Machine-learning estimates for possibly hypothetical materials (not calculations):

| compound | space group | case | method | remark | result |
|---|---|---|---|---|---|
| rhombohedral HfK2O12W3 | R-3m, #166 | - | ML-r2SCAN | - | hole eff. mass 2.64 m_0 |
| Ti4Cd7HgAu20 | P4/mmm | - | ML-r2SCAN | - | bulk modulus B 125 GPa |
| amorphous 51.1SrO–40.2SiO2–8.7Sc2O3 (mol%) | - | - | ML-r2SCAN | a learned potential made the glass | ΔE_f -3.27 eV per atom |
| MgSn(BO3)2 | R-3 | Si on B's site | ML-HSE06 | further charges may be stable | (0/−) defect level above the top of the valence band 5.23 eV |